Within ML-r2SCAN meta-GGA, ScSbO$_{3}$ (R-3) is found to have a m$_{h}$ of 1.04 m_e.

Al0.8125Ga0.1875P/GaP on Ge(110) was studied in ML-HSE06+SOC (remark: this method failed a lab check), where its E$_{v}$(Al$_{0.8125}$Ga$_{0.1875}$P) - E$_{v}$(GaP) equals -0.49 eV.

amorphous Dy0.6Si0.4O1.7 on GaN was studied in ML-r2SCAN with hybrid band edges (remark: a learned potential made the glass; this method failed a lab check; 4f levels left out), where its E$_{c}$(Dy$_{0.6}$Si$_{0.4}$O$_{1.7}$) - E$_{c}$(GaN) equals 2.51 eV.

Within ML-r2SCAN+rVV10, monolayer TiS3 on IrTe2 is found to have an unrelaxed work of adhesion of 0.33 J/m2.

CoB$_{3}$H$_{8}$C$_{8}$S$_{2}$Cl$_{2}$ (P-1) was studied in ML-r2SCAN+rVV10, where its m$_{h}$ equals 4.9 m_e.

LuPt$_{4}$Ge$_{12}$ (Im-3) was studied in ML-r2SCAN meta-GGA, where its B$_{0}$ equals 118 GPa.

Within ML-r2SCAN meta-GGA, amorphous Sc$_{0.4}$Al$_{0.25}$La$_{0.22}$Ge$_{0.13}$O$_{1.57}$ (remark: a learned potential made the glass) is found to have a predicted E$_{g}$ (with band tails) of 4.10 eV.

YAlCuW$_{2}$O$_{10}$ (Pna2$_{1}$) was studied in ML-r2SCAN+U, where its heat of formation equals -2.57 eV/atom.

Within ML-HSE06 hybrid DFT, Sm on Pd's site in PdGeO4 (C2/m) (remark: further charges may be stable; 4f levels left out) is found to have a transition level ε(-/0) measured from the VBM of 1.16 eV.

CoS (2L) was studied in ML-r2SCAN+rVV10 (remark: this method failed a lab check), where its work of separation W$_{sep}$ equals 0.412 J/m2.

Within ML-r2SCAN meta-GGA, Rb$_{4}$IrO$_{4}$ (C2/m) is found to have a mean κ$_{lat}$ at 300 K with no phonon–isotope scattering (r2SCAN phonon BTE) of 1.27 W/m·K.

Zn0.875Mg0.125Se0.9375Te0.0625/Si0.5625Ge0.34375Sn0.09375 on Ge(110) was studied in ML-HSE06+SOC (remark: this method failed a lab check), where its E$_{v}$(Zn$_{0.875}$Mg$_{0.125}$Se$_{0.9375}$Te$_{0.0625}$) - E$_{v}$(Si$_{0.5625}$Ge$_{0.34375}$Sn$_{0.09375}$) equals -1.22 eV.

Within ML-r2SCAN meta-GGA, the Ti$_{5}$N$_{6}$ (001) surface (Cmcm) is found to have a work function of 4.12 eV.

Within ML-r2SCAN meta-GGA, ordered Ti$_{0.4}$Zr$_{0.6}$ (Cmcm) is found to have a heat of formation of 0.05 eV/atom.

Within ML-r2SCAN meta-GGA, a dilute Ru solute in Mo (P63/mmc) is found to have a heat of solution with respect to the pure elemental solute of 0.24 eV.

Within an ML model of a learned potential, amorphous La$_{0.59}$Si$_{0.21}$Sc$_{0.2}$O$_{1.6}$ is found to have a density ρ of 5.18 g/cm^3.

the AlGaN$_{2}$(0001)–Hf$_{2}$Au interface was studied in ML-r2SCAN with HSE06 band edges (remark: this method failed a lab check), where its barrier height Φ$_{Bn}$ equals 1.42 eV.

SiNF$_{7}$ (Cm) was studied in ML-r2SCAN+rVV10, where its m$_{h}$ equals 24.8 m_e.

Within ML-r2SCAN with HSE06 band edges, the ZnS(001)–Fe interface (remark: this method failed a lab check) is found to have a barrier height Φ$_{Bn}$ of 1.35 eV.

Within ML-r2SCAN meta-GGA, Ag2CoF8 (P21/c) is found to have an average electron effective mass of 2.26 m_e.

AgAu(OH)$_{2}$ (Pca2$_{1}$) was studied in ML-r2SCAN+rVV10, where its elastic shear modulus equals 14.4 GPa.

Within ML-r2SCAN meta-GGA, the V$_{2}$CrRh$_{5}$ (011) surface (Pbam) is found to have a surface energy of 2.58 J/m2.

Within ML-r2SCAN+rVV10, Ca$_{2}$Cd$_{2}$Bi$_{3}$ (C2/m) is found to have a predicted E$_{g}$ of 0.00 eV.

Within ML-r2SCAN meta-GGA, crystalline Mo$_{3}$Ti in contact with a-HfSiO$_{4}$, with 2 O/nm² at the interface (remark: a learned potential made the glass) is found to have an unrelaxed W$_{sep}$ of 1.83 J/m2.